Surrogate-model predictions for possibly hypothetical materials (not simulated directly).

ZnSiCo2 (space group No. 122) by ML-r2SCAN → bulk elastic modulus 187 GPa
Ta4Tl4Si3Ge9O36 (space group No. 12) by ML-r2SCAN → bulk elastic modulus 64 GPa
cadmium magnesium manganese selenide CdMgMnSe3 (space group No. 11) by ML-r2SCAN+rVV10 → bulk elastic modulus 45.3 GPa
NiAsO3 (space group No. 14) by ML-r2SCAN+U → bulk elastic modulus 91 GPa
GeNb2Mo2S8 (space group No. 64) by ML-r2SCAN → bulk elastic modulus 67 GPa
Hf2O(SeO4)3 (space group No. 167) by ML-r2SCAN → bulk elastic modulus 49.6 GPa
C4H6SnO2S4 (space group No. 15) by ML-r2SCAN+rVV10 → bulk elastic modulus 13.7 GPa
HAsSb2O6 (space group Pa-3) by ML-r2SCAN+U → bulk elastic modulus 31.5 GPa
scandium cobalt silver germanide Sc2CoAgGe2 (space group No. 225) by ML-r2SCAN → bulk elastic modulus 103 GPa
Ba-Mg-Ga-Ag compound Ba10Mg21Ga7Ag8 (space group No. 129) by ML-r2SCAN → bulk elastic modulus 32.1 GPa
La3OIn4Bi4Co4 (space group No. 6) by ML-r2SCAN+rVV10 → bulk elastic modulus 68 GPa
Al8Tl3Ga4Se6S3 (space group No. 2) by ML-r2SCAN+rVV10 → bulk elastic modulus 30.6 GPa
magnesium ruthenium oxide Mg3RuO6 (space group No. 146) by ML-r2SCAN → bulk elastic modulus 156 GPa
HfCoNi (space group P-1) by ML-r2SCAN → bulk elastic modulus 178 GPa
Ti4ZnGaC2 (space group P-6m2) by ML-r2SCAN → bulk elastic modulus 142 GPa
Zn3HfSe2Br6 (space group P-3m1) by ML-r2SCAN+rVV10 → bulk elastic modulus 23.1 GPa
Sr2Li2MgTiO8 (space group No. 164) by ML-r2SCAN → bulk elastic modulus 106 GPa
HfSBr (space group No. 160) by ML-r2SCAN → bulk elastic modulus 28.7 GPa
copper magnesium niobium oxide Cu3MgNb4O14 (space group No. 12) by ML-r2SCAN → bulk elastic modulus 188 GPa
Ba5Bi3Sb2Br5O10 (space group No. 63) by ML-r2SCAN+rVV10 → bulk elastic modulus 45.1 GPa
magnesium tungsten fluoride MgW3F20 (space group No. 2) by ML-r2SCAN+U+rVV10 → bulk elastic modulus 17.3 GPa
Co2Pb2Te3 (space group I213) by ML-r2SCAN+rVV10 → bulk elastic modulus 50.7 GPa
Ti2Pd2GaMn (space group P21) by ML-r2SCAN → bulk elastic modulus 135 GPa
titanium zinc chromium oxide Ti3Zn3Cr2O12 (space group No. 1) by ML-r2SCAN → bulk elastic modulus 193 GPa
Sn4BiTe4S (space group No. 166) by ML-r2SCAN+rVV10 → bulk elastic modulus 42.4 GPa
Nd7Se12 (space group R3c) by ML-r2SCAN+U → bulk elastic modulus 64 GPa
Sr2FeZr2O7 (space group P21212) by ML-r2SCAN+U → bulk elastic modulus 145 GPa
V3Te4 (space group C2/m) by ML-r2SCAN → bulk elastic modulus 56 GPa
Ta3V4B3 (space group I4/mmm) by ML-r2SCAN → bulk elastic modulus 249 GPa
Ca3Zr3Al12InPd5 (space group No. 139) by ML-r2SCAN → bulk elastic modulus 98 GPa
BaCo(SO4)2 (space group No. 123) by ML-r2SCAN+U → bulk elastic modulus 61 GPa
K2Pu2ZrSe6 (space group C2/m) by ML-r2SCAN+rVV10 → bulk elastic modulus 32.0 GPa